Estimated by a model fitted to DFT

{"compound": "B2 LiTl(110)/cubic ZnSe(110)", "method": "ML-predicted r²SCAN+rVV10", "remark": "this method failed a lab check: work of separation", "work of interfacial separation [J/m²]": 0.7}
{"compound": "Immm Nb3B4(001) on P42/mnm RuO2(110)", "method": "ML-predicted r²SCAN+rVV10", "work of interfacial separation [J/m²]": 4.6}
{"compound": "rhombohedral Bi3Se4(0001)/rhombohedral NaInS2(10-14)", "method": "ML-predicted r²SCAN+rVV10", "remark": "this method failed a lab check: work of separation", "work of interfacial separation [J/m²]": 0.3}
{"compound": "orthorhombic Ru5Si3(110)/orthorhombic Cr3C2(001)", "method": "ML-predicted r²SCAN+rVV10", "work of interfacial separation [J/m²]": 5}
{"compound": "CsCl-type ErMg(100)/tetragonal NbP(001)", "method": "ML-predicted r²SCAN+rVV10", "work of interfacial separation [J/m²]": 3.3}
{"compound": "monoclinic CuAl(10-1)/B2 LiTl(111)", "method": "ML-predicted r²SCAN+rVV10", "work of interfacial separation [J/m²]": 1.8}
{"compound": "TiAl3-type NbGa3(112)/cubic Laves phase YRh2(100)", "method": "ML-predicted r²SCAN+rVV10", "work of interfacial separation [J/m²]": 3.5}
{"compound": "Pm-3m YbPd(111) on P6222 TaGe2(10-11)", "method": "ML-predicted r²SCAN+rVV10", "work of interfacial separation [J/m²]": 3.1}
{"compound": "tetragonal Zr5Te4(110)/orthorhombic Ir2Si(100)", "method": "ML-predicted r²SCAN+rVV10", "work of interfacial separation [J/m²]": 2.8}
{"compound": "tetragonal Y2BiO2(101)/Co2Si-type Ni2Ge(100)", "method": "ML-predicted r²SCAN+rVV10", "work of interfacial separation [J/m²]": 1.6}
{"compound": "I-42m Cu2ZnGeS4(110) on P21/m ZrSe3(001)", "method": "ML-predicted r²SCAN+rVV10", "work of interfacial separation [J/m²]": 0.3}
{"compound": "hexagonal Nb2AlC(0001)/hexagonal Sc5Si3(0001)", "method": "ML-predicted r²SCAN+rVV10", "work of interfacial separation [J/m²]": 4.2}
{"compound": "β-Ta2N(10-10)/monoclinic MgWO4(110)", "method": "ML-predicted r²SCAN+rVV10", "remark": "this method failed a lab check: work of separation", "work of interfacial separation [J/m²]": 2}
{"compound": "P4/mmm CuAu(001) on P-62m CaAgP(10-10)", "method": "ML-predicted r²SCAN+rVV10", "remark": "this method failed a lab check: work of separation", "work of interfacial separation [J/m²]": 2.6}
{"compound": "Mg(0001) on spinel-structured MgGa2O4(001)", "method": "ML-predicted r²SCAN+rVV10", "remark": "this method failed a lab check: a work of adhesion's change between two substrates", "work of separation (WoS) [J/m²]": 0.7}
{"compound": "tetragonal LaOCl(001)/B1 LiF(100)", "method": "ML-predicted r²SCAN+rVV10", "work of interfacial separation [J/m²]": 0.2}